formula & symmetry & method & result \\
\hline
In₁₂PtY₄ & #187 & ML-r2SCAN & quasi-static Q_LSPR (−ε_1/ε_2) at 633 nm 0.23 \\
Zr2MoGa & P4/mmm & ML-r2SCAN & shear sound velocity 2.58 km/s \\